Surrogate-model predictions

Crystal; Space group; System; Theory; Remark; Result
α-quartz SiO2; -; complex of an iodine atom occupying an oxygen site and nitrogen in place of one oxygen atom; ML-estimated HSE06; -; binding energy of the pair in charge state +1 0.7 eV
hexagonal La2O3; -; Hf-on-La substitution paired with one Hf atom in place of a host La atom at nearest-neighbour distance; surrogate HSE06; shallow levels aren't counted; thermodynamic charge transition level (-1/-2) from the valence band 4.98 eV
rock-salt MgO; -; Ti at a site normally held by Mg with Te on the O sublattice as its nearest neighbour; estimated HSE06; shallow levels aren't counted; transition level above valence band (+1/0) 4.89 eV
zinc-blende InP; -; Sn at a site normally held by In directly beside the Ba_In substitutional defect; estimated HSE06; shallow levels aren't counted; transition level above valence band (+1/0) 0.09 eV
m-ZrO2; -; Hf_Zr-Cr_i pair; ML-HSE06; -; neutral-state association energy 0.06 eV
θ-Al2O3; C2/m; nearest-neighbour pair of substitutional Ta on the Al site and Sr occupying one Al site; ML-HSE06; -; binding energy, neutral complex from neutral partners 4.6 eV
polar orthorhombic HfO2; -; vacancy of O next to interstitial Fe; ML-estimated HSE06; shallow levels aren't counted; transition level below conduction band (+5/+4) 4.78 eV
β-Ga2O3; C2/m; Fe on the Ga site beside Fe at a Ga site; ML-HSE06; -; association energy for Fe_Ga(0) + Fe_Ga(0) → Fe_Ga–Fe_Ga(0) 0.1 eV